Surrogate-model predictions

m-HfO2, Mg_Hf–As_O pair by ML-estimated HSE (remark: shallow levels aren't counted) → charge-state transition level (-2/-3) referenced to the VBM 3.23 eV
4H-SiC (P63mc), Zn_C–Ga_C pair by ML-HSE (remark: shallow levels aren't counted) → charge-state transition level (-1/-2) referenced to the VBM 1.99 eV
θ-Al2O3, Co diffusing interstitially, doubly positive by ML-estimated r²SCAN → migration barrier 0.47 eV